Surrogate-model predictions for known or invented materials (not simulated directly).

compound	theory	E_c − E_F at the interface [eV]
matlockite-type BiOCl (001)–Os (0001) interface	ML-r²SCAN+rVV10 with HSE06 band edges	0.08